Learned estimates of DFT results for possibly hypothetical materials.

1. Y3C2Sb (Immm), (001) surface: ML-r2SCAN surface energy 0.8 J m⁻²
2. orthorhombic ZnKCsPH (Cmc21): ML-r2SCAN+rVV10 valence-band hole effective mass 1.4 m₀
3. tetragonal TlZnLiGeP4 (I-4): ML-optB86b-vdW estimated E_gap 0.6 eV
4. (51-1)-oriented monoclinic Sn3Te2S2 surface (C2/m): ML-r2SCAN+rVV10 ionization potential 5.1 eV
5. PdPb2 deposited on AlGaN2(000-1): ML-r2SCAN specific interfacial energy 2.0 J m⁻²
6. Ti3NiGa2In2Sb (Imm2): ML-r2SCAN compression modulus 105 GPa
7. tetragonal Ba2SnO4(001)/trigonal BaMg2Sb2(0001): ML-r2SCAN+rVV10 (remark: this method failed a lab check) work of interfacial separation 0.9 J m⁻²
8. a-SiO2/a-HfO2 interface with Mg–Ta oxide interlayer (cation ratio 50:50): ML-r2SCAN (remark: a learned potential made the glass; this method failed a lab check; the HfO2 is largely crystalline) Vth shift -0.16 V
9. (130)-oriented m-Ni4B3 surface: ML-r2SCAN work function φ 5.1 eV
10. melt-quenched amorphous Se75As17Ge8: ML-r2SCAN (remark: a learned potential made the glass) static relative permittivity 9
11. monoclinic Ba4H4Cl8O2 (P21/c): ML-r2SCAN+rVV10 me* 0.5 m₀
12. Sc3Ir8 (C2/m), (113) surface: ML-r2SCAN r2SCAN-calculated hydrogen adsorption energy ΔE_H -1.0 eV